Neural-network predictions for materials that may not exist (not first-principles results).

ML-r2SCAN+rVV10 with HSE06 band edges run on CuAu(101) on LiAlO2(100) finished: electron barrier height = 2.82 eV
an ML model of a dielectric-dependent hybrid + SOC run on interface of β-Al0.5In0.25Ga1.25O3 with β-Al1.5In0.25Ga0.25O3, coherently strained to (001)-oriented β-Al1.5In0.5O3 (remark: this method failed a lab check) finished: VBO (β-Al0.5In0.25Ga1.25O3 − β-Al1.5In0.25Ga0.25O3) = 0.37 eV
ML-r2SCAN+rVV10 run on Pd2B(010) (Pnnm) on a Ru(0001) (P6_3/mmc) substrate (remark: this method failed a lab check) finished: separation work = 3.37 J m⁻²
ML-r2SCAN with HSE06's shift run on Mg0.7La0.3O1.15 glass (remark: a learned potential made the glass; this method failed a lab check) finished: predicted Tauc gap energy ET = 4.94 eV